- SnMn3Sr11BO21 (C2/m), at 300 K: ML-r2SCAN+U lattice thermal conductivity of a polycrystal with 100 nm grains 2.03 W/m-K
- Bi2GaHf6 (P-62m): ML-r²SCAN density of states at the Fermi energy including spin-orbit interaction 0.286 per eV per atom
- CdRaTe2 (P3m1), Ra vacancy, in the growth that favours it most: ML-r2SCAN+rVV10 with HSE06 band edges (remark: further charges may be stable) formation energy in the 0 charge state with the Fermi level at the valence band maximum 2.16 eV
- Ga2Cu3Ni6Si (I4/mmm): ML-r²SCAN hydrostatic bulk modulus 196 GPa
- CaP2Se6 (P-31m): ML-r²SCAN F_vib including zero-point energy at 600 K -169 meV per atom
- Ga8Sb2Te3Se3 (I4/mmm): ML-r2SCAN+rVV10 Young's modulus 81 GPa
- C10H12Cl4O2SZn (P-1): ML-HSE06 estimated Eg (with SOC) 4.63 eV
- BaZr2V4Ge2Au2 (C2): ML-r²SCAN interband part of Im ε(ω) at a photon energy of 1.25 eV 26.5
- Rh3PdHf4 (Pm): ML-r²SCAN θ_Debye 233 K
- C16H36I8N4O4Pb3 (P-1): ML-r2SCAN+rVV10 energy separation to the next conduction band 0.06 eV
- FeY2BaGe2O9 (C2): ML-r2SCAN+U me*[001] 0.44 mₑ
- NiGaMoO4 (Imma), at 300 K: ML-r2SCAN+U κph 35.6 W/m-K